ML-r2SCAN with HSE06 band edges predicts that Te on the Zn site (Te<sub>Zn</sub>) in ordered ZnSe<sub>0.5</sub>Te<sub>0.5</sub> (No. 115) (in the growth environment that most promotes this defect) (remark: further charges may be stable) has a defect formation energy of the +2 charge state for E<sub>F</sub> at the valence band edge of 1.24 eV.